Crystal, Symmetry, Case, Method, Remark, E(0/-) - E_VBM [eV]
SnMgN2, I-42d, Sc_Mg, ML-DD-RSH-CAM, further charges may be stable, 3.13